Learned estimates of DFT results for real and hypothetical materials.

ML-DFT-HSE06 run on Pa2O5 (space group C2/c, #15) finished: predicted E_gap = 4.60 eV
ML-r²SCAN+rVV10 run on ordered Sn0.25Si0.75C (010) surface (space group Pmn21, #31) finished: specific surface energy = 2.39 J/m^2
ML-r²SCAN+rVV10 run on PtSb2S4 (space group P21/c, #14) finished: shear modulus of elasticity = 17.9 GPa
ML-DFT-r2SCAN run on Ge0.48S0.24Sn0.16Te0.12 glass (remark: a learned potential made the glass) finished: ε(0) = 30.5